Values estimated by a neural network for real and hypothetical materials (not simulated directly):

## amorphous SiHfLaOxNy (Si:Hf:La = 52:28:20, O:N = 80:20)
ML-DFT-r2SCAN results
remark: a learned potential made the glass
static dielectric constant: 12.8

## Mo2PdPt3 (Pmm2)
ML-DFT-r2SCAN results
free-carrier plasma frequency: 5.51 eV

## Sb10H6Cl2N2S2 (P-1)
ML-r²SCAN+rVV10 results
me*: 0.47 mₑ

## ScGa2AlS6 (C2/c)
ML-DFT-r2SCAN results
estimated energy band gap: 1.85 eV

## Be6BPO4N4 (P2_1/c)
ML-r²SCAN+rVV10 results
hole eff. mass: 1.45 mₑ

## Hf3AgC (Cmcm), (001) surface
ML-DFT-r2SCAN results
work function Φ: 3.77 eV

## W2RhPt3 (Cm), (20-1) surface
ML-RPBE results
E_ads of CO (RPBE): -1.62 eV

## Ag (110)/monolayer ZrNCl
ML-r²SCAN+rVV10 with HSE06 band edges results
remark: this method failed a lab check
φBn: 0.08 eV

## V3Fe2Co4Si2Ru3 (I4/mmm)
ML-DFT-r2SCAN results
bulk modulus K: 236 GPa

## Sn3SbTe2 (Immm)
ML-r²SCAN+rVV10 results
free-carrier plasma frequency: 4.97 eV

## body-centered tetragonal In, dilute limit of Al doping
ML-DFT-r2SCAN results
impurity solution energy relative to its pure element: 0.55 eV

## RaCaLa4O8 (Pmc2_1)
ML-DFT-r2SCAN results
r2SCAN electronic dielectric constant: 4.19

## TaAl3Fe6As4Pt3 (P3m1)
ML-DFT-r2SCAN results
free-carrier plasma frequency: 2.05 eV

## F-43m SiGe(110) on Pm-3m BaSnO3(100)
ML-r²SCAN+rVV10 with HSE06 band edges results
valence band offset (SiGe relative to BaSnO3): 2.85 eV

## Cd5AsPI4 (P-1)
ML-r²SCAN+rVV10 results
estimated energy band gap: 1.58 eV

## ZnSiAsP (I2_12_12_1), point defect C_P
ML-DFT-HSE06 results
remark: further charges may be stable
(0/1-) defect level above the top of the valence band: 0.03 eV

## amorphous Nb60Al17Zr15Ta8 oxide
ML-r²SCAN+rVV10 results
remark: a learned potential made the glass
E: 85 GPa

## Y16CrMo15O48 (P-1), point defect As_O
ML-DFT-HSE06 results
remark: further charges may be stable
(1+/0) defect level above the top of the valence band: 0.74 eV

## Be11Co2CuNi5 (P21)
ML-DFT-PBEsol results
ρ(300 K): 13.8 μΩ cm

## amorphous Ta0.22N0.3H0.48 (mass density 1.892 g cm⁻³)
ML-r²SCAN+rVV10 results
remark: a learned potential made the glass
formation energy E_f: -0.69 eV/atom

## Zr2N (P4_2/mnm), N vacancy (Vac_N) diffusion, path: the easiest
ML-r²SCAN on a learned potential's paths results
activation energy for migration: 2.74 eV

## amorphous Al0.72Si0.15Hf0.13O1.64
ML-r²SCAN with HSE06's shift results
remark: a learned potential made the glass; this method failed a lab check
estimated optical band gap (Tauc): 6.05 eV

## Cu2CdGeSe4 (I-42m), point defect Tb_Cd, in the growth that favours it most
ML-r²SCAN with HSE06 band edges results
remark: further charges may be stable
formation energy with the Fermi level at midgap: 1.17 eV

## Ta2CO3 (P2_1/m), neutral point defect Vac_O, O-rich
ML-DFT-r2SCAN results
formation enthalpy: 5.20 eV

## amorphous TaYOxNy (Ta:Y = 82:18, O:N = 72:28)
ML-r²SCAN+rVV10 results
remark: a learned potential made the glass
density: 8.04 g/cc

## hexagonal GaN (0001)A/rhombohedral IrF3 (0001) interface
ML-r²SCAN+rVV10 results
remark: this method failed a lab check
ideal work of separation: 3.29 J/m²

## hexagonal GaS (0001)/orthorhombic MgTi2O5 (001) stack
ML-r²SCAN+rVV10 with HSE06 band edges results
valence band offset (GaS relative to MgTi2O5): 0.67 eV

## ordered CdTe0.8Se0.2 (P3m1)
ML-r²SCAN+rVV10 results
enthalpy of formation: -0.55 eV/atom

## amorphous Al66Sc27Zr7 oxynitride with 38% N
ML-r²SCAN with HSE06's shift results
remark: a learned potential made the glass; this method failed a lab check
estimated optical band gap (Tauc): 4.09 eV

## Sc5TaRu9Rh4 (Cm)
ML-DFT-HSE06 results
estimated energy band gap: 0.00 eV

## Zr3TaB3Si2 (P-62m)
ML-DFT-r2SCAN results
enthalpy of formation: -0.88 eV/atom

## Ca3CuZrO6 (C2/c)
ML-DFT-r2SCAN results
remark: without LO-TO splitting
top zone-centre optical mode: 665 cm^-1